Within ML-r²SCAN+rVV10, amorphous Ge22Sn13Se65 (remark: a learned potential made the glass) is found to have a gravimetric density of 4.5 g/cc.
amorphous MgWTe (atomic ratio Mg:W:Te = 48:6:46) was studied in ML-r²SCAN+rVV10 (remark: a learned potential made the glass), where its gravimetric density equals 4.4 g/cc.
Within ML-r²SCAN+rVV10, amorphous Zr–Al–Hf–O–N (17 at.% Zr, 10.1 at.% Al, 9 at.% Hf, 56.8 at.% O and 7 at.% N) (remark: a learned potential made the glass) is found to have a gravimetric density of 6.1 g/cc.
amorphous Mg–Si–Sn–O (15.4 at.% Mg, 13.8 at.% Si, 9.2 at.% Sn and 61.5 at.% O) was studied in ML-r²SCAN+rVV10 (remark: a learned potential made the glass), where its gravimetric density equals 3.9 g/cc.
Within ML-r2SCAN, amorphous HfPtCuB (atomic ratio Hf:Pt:Cu:B = 60:26:8:6) (remark: a learned potential made the glass) is found to have a gravimetric density of 14.5 g/cc.
amorphous Sn–In–Ga–O (12.7 at.% Sn, 12.4 at.% In, 12.4 at.% Ga and 62.5 at.% O) was studied in ML-r²SCAN+rVV10 (remark: a learned potential made the glass), where its gravimetric density equals 6.3 g/cc.
Within ML-r²SCAN+rVV10, amorphous Ge–Zr–Sc–Hf–O (19 at.% Ge, 7.5 at.% Zr, 4.1 at.% Sc, 3.4 at.% Hf and 66 at.% O) (remark: a learned potential made the glass) is found to have a gravimetric density of 5.0 g/cc.
amorphous Si–Zr–B–O (18.1 at.% Si, 11.6 at.% Zr, 4.4 at.% B and 65.9 at.% O) was studied in ML-r²SCAN+rVV10 (remark: a learned potential made the glass), where its gravimetric density equals 3.2 g/cc.
Within ML-r²SCAN+rVV10, amorphous Ba–Ta–Hf–O (35.9 at.% Ba, 5.8 at.% Ta, 2.7 at.% Hf and 55.7 at.% O) (remark: a learned potential made the glass) is found to have a gravimetric density of 6.0 g/cc.
amorphous Y73Ta11Hf8Al8 oxide was studied in ML-r²SCAN+rVV10 (remark: a learned potential made the glass), where its gravimetric density equals 5.9 g/cc.
Within ML-r²SCAN+rVV10, amorphous SiSe (atomic ratio Si:Se = 7:93) (remark: a learned potential made the glass) is found to have a gravimetric density of 4.0 g/cc.
amorphous Zn74N26 oxide was studied in ML-r²SCAN+rVV10 (remark: a learned potential made the glass), where its gravimetric density equals 5.1 g/cc.
Within ML-r²SCAN+rVV10, amorphous Si–Y–Al–O–N (15.2 at.% Si, 14.8 at.% Y, 11.1 at.% Al, 38.3 at.% O and 20.6 at.% N) (remark: a learned potential made the glass) is found to have a gravimetric density of 3.9 g/cc.
Within ML-r²SCAN+rVV10, amorphous Hf–Al–Y–O–N (15.4 at.% Hf, 15 at.% Al, 10.1 at.% Y, 41 at.% O and 18.4 at.% N) (remark: a learned potential made the glass) is found to have a gravimetric density of 6.5 g/cc.
Within ML-r²SCAN+rVV10, amorphous Ga–Si–Sn–O (18.6 at.% Ga, 11.7 at.% Si, 6.2 at.% Sn and 63.6 at.% O) (remark: a learned potential made the glass) is found to have a gravimetric density of 4.4 g/cc.
amorphous P45Si26Hf20B9 oxide was studied in ML-r²SCAN+rVV10 (remark: a learned potential made the glass), where its gravimetric density equals 3.4 g/cc.